Estimates for ideal, clean interfaces

estimated r2SCAN+rVV10 run on VB(101)/Li(110) interface (remark: this method has passed no lab check, and failed one on pairs that react) finished: work of separation = 2.34 J/m²
estimated r2SCAN+rVV10 run on Mg(10-11) [P6_3/mmc]/NdTe(100) [Fm-3m] stack finished: work of separation = 0.91 J/m²
estimated r2SCAN+rVV10 run on I41/amd TiO2(101) on P21/c Ba2TiO4(10-1) finished: work of separation = 1.37 J/m²
estimated r2SCAN+rVV10 run on CaTiO3(001)/Be(0001) interface (remark: this method failed a lab check: a work of adhesion's change between two substrates) finished: work of separation = 1.07 J/m²
estimated r2SCAN+rVV10 run on YH2(111) [Fm-3m]/NiAl(110) [Pm-3m] stack finished: work of separation = 1.86 J/m²
estimated r2SCAN+rVV10 run on Hf2S(10-12) [P6_3/mmc]/V3Si(100) [Pm-3n] stack finished: work of separation = 3.8 J/m²
estimated r2SCAN+rVV10 run on PdTe(10-10) [P6_3/mmc]/YNi2(110) [Fd-3m] stack finished: work of separation = 2.67 J/m²
estimated r2SCAN+rVV10 run on Ag3Sn(001) [Pmmn]/RuAs2(101) [Pnnm] stack (remark: this method failed a lab check: work of separation) finished: work of separation = 1.78 J/m²
estimated r2SCAN+rVV10 run on LuN(100) [Fm-3m]/Pb2O3(10-1) [P2_1/c] stack finished: work of separation = 1.78 J/m²
estimated r2SCAN+rVV10 run on Fm-3m Al(111) on I4/mmm Ca4As2O(001) (remark: this method failed a lab check: work of separation) finished: work of separation = 0.96 J/m²
estimated r2SCAN+rVV10 run on I4/mcm Ta2B(001) on Pnma SrNbO3(010) finished: work of separation = 4.01 J/m²
estimated r2SCAN+rVV10 run on Be(0001) [P6_3/mmc]/Ba2ZnO3(010) [C2/c] stack (remark: this method failed a lab check: work of separation) finished: work of separation = 0.65 J/m²